Predictions of a model fitted to DFT for known or invented materials:

We ran ML-r2SCAN+rVV10 on glassy HfSrOxNy (Hf:Sr = 82:18, O:N = 52:48) (remark: a learned potential made the glass) and found that its density is 8.84 g/cc.